Formula; Space group; System; Functional; Remark; Result
Y2NiF8; C2/m; (112) surface, from the bulk band edges; ML-HSE; -; IP 9.11 eV
(10-2)-oriented monoclinic Tl4AsCl3 surface; P2_1; -; ML-r2SCAN+rVV10; -; specific surface energy 0.25 J/m^2
Mn2FeRh4Sb; Pmmn; (001) surface; ML-r²SCAN; -; electron work function 4.48 eV
ZrAl3/ZnTe(001) Schottky contact; -; -; ML-r²SCAN; -; areal energy density of the interface 0.89 J/m^2
tetragonal Ir4Hg2Ta2Mg7Hf2; P4/nmm; -; ML-r²SCAN; -; unscreened plasma frequency 3.55 eV
tetragonal Ru3Zr5; P4/mmm; -; ML-r²SCAN; -; elastic shear modulus 74 GPa
monoclinic NiCu2Pa2O8; Pc; -; ML-r²SCAN; -; hole effective mass 4.9 m0
Li2BeS2; Ibam; -; ML-r2SCAN+rVV10; without LO-TO splitting; highest optical phonon frequency at Γ 610 1/cm
orthorhombic NdLiS2; Imm2; -; ML-r2SCAN and r2SCAN+rVV10; -; static dielectric constant ε_0 16.4
(100)-oriented monoclinic SrCO3 surface; P2_1/m; -; ML-r²SCAN; -; IP 5.98 eV
(001)-oriented monoclinic CuNiZr2 surface; Pm; -; ML-r²SCAN; -; specific surface energy 1.77 J/m^2
tetragonal TiTh3Ba4O12; I4mm; -; ML-HSE; -; optical permittivity ε_opt 3.94